Surrogate-model predictions

A defect pair of Ga-site W and Ga-site Sc in β-gallia [C2/m, monoclinic] was studied in ML-HSE06, where its binding energy (positive if they attract) (Sc_Ga(0) + W_Ga(+1) → Sc_Ga–W_Ga(+1)) equals 0.04 eV.
Within ML-HSE06, a defect pair of an interstitial O atom and an interstitial Cu atom in diamond cubic silicon is found to have a binding energy (positive if they attract) (Fermi level at the conduction band's bottom) of 0.24 eV.
Interstitial Bi diffusion in SiC (silicon carbide) [P6₃mc, hexagonal] (4H, q=+3) was studied in surrogate HSE06, where its migration barrier equals 3.19 eV.
Cd on Al's site next to Ga on Al's site in wurtzite AlN [P63mc] was studied in ML-predicted HSE06, where its binding energy (positive if they attract) (between neutral defects) equals 0.03 eV.
Interstitial Fe diffusion in GaN (gallium(III) nitride) [P6₃mc, hexagonal] (wurtzite, q=+3) was studied in estimated r2SCAN, where its migration barrier equals 1.51 eV.
A defect pair of Zr-site La and Hf-site In in HfZrO₄ (HZO) [Pc, monoclinic] (ordered arrangement of the alloy atoms) was studied in ML-HSE06, where its binding energy (positive if they attract) (In_Hf(-1) + La_Zr(-1) → In_Hf–La_Zr(-2)) equals -0.08 eV.
Within surrogate HSE06, a defect pair of an interstitial K atom and Hf-site Sc in monoclinic hafnium dioxide is found to have a binding energy (positive if they attract) (Sc_Hf(-1) + K_i(+1) → Sc_Hf–K_i(0)) of 0.55 eV.
Within ML-estimated HSE06, P on O's site next to interstitial H in wurtzite ZnO [P63mc] is found to have a binding energy (positive if they attract) (P_O(0) + H_i(+1) → P_O–H_i(+1)) of 0.37 eV.
A defect pair of a Sn monovacancy and Sn-site Zr in rutile stannic oxide was studied in estimated HSE06, where its binding energy (positive if they attract) (Zr_Sn(0) + v_Sn(-1) → Zr_Sn–v_Sn(-1)) equals 1.21 eV.
Within ML-predicted HSE06, a defect pair of Al-site Sn and O-site N in alpha-aluminium oxide [R3̄c, rhombohedral] is found to have a binding energy (positive if they attract) (N_O(+3) + Sn_Al(+1) → N_O–Sn_Al(+4)) of -1.12 eV.
Within ML-estimated HSE06, interstitial Fe diffusion in SiO₂ (silicon dioxide) [P3₂21, trigonal] (α-quartz, q=0) is found to have a migration barrier of 0.27 eV.
A defect pair of an interstitial Cu atom and Zr-site K in m-zirconium oxide was studied in ML-estimated HSE06 (remark: shallow levels aren't counted), where its transition level above valence band (+1/0) equals 1.26 eV.
A defect pair of an interstitial Co atom and Ga-site Sn in zinc-blende gallium(III) arsenide was studied in surrogate HSE06, where its binding energy (positive if they attract) (between neutral defects) equals -0.15 eV.
Within ML-predicted HSE06, Si on C's site next to interstitial C in C [Fd-3m] is found to have a binding energy (positive if they attract) (Si_C(0) + C_i(+1) → Si_C–C_i(+1)) of 1.29 eV.
A defect pair of an interstitial Fe atom and Ge-site Sr in rutile germanium oxide [P4₂/mnm, tetragonal] was studied in ML-estimated HSE06, where its binding energy (positive if they attract) (Sr_Ge(-2) + Fe_i(+2) → Sr_Ge–Fe_i(0)) equals 2.24 eV.
Within ML-predicted HSE06, Cd on In's site next to Na on In's site in InGaZnO4 [P2/m] (an ordered alloy) is found to have a binding energy (positive if they attract) (Cd_In(0) + Na_In(0) → Cd_In–Na_In(0)) of 0.53 eV.
Within estimated HSE06, a defect pair of an interstitial Cr atom and Si-site B in beta-silicon nitride (remark: shallow levels aren't counted) is found to have a transition level below conduction band (0/-1) of 1.44 eV.
A defect pair of Ti-site In and O-site F in anatase titania was studied in ML-HSE06, where its binding energy (positive if they attract) (F_O(+1) + In_Ti(-1) → F_O–In_Ti(0)) equals 0.18 eV.
A defect pair of an interstitial F atom and a B antisite on the N site in hexagonal boron nitride was studied in ML-predicted HSE06, where its binding energy (positive if they attract) (B_N(-2) + F_i(-1) → B_N–F_i(-3)) equals -0.66 eV.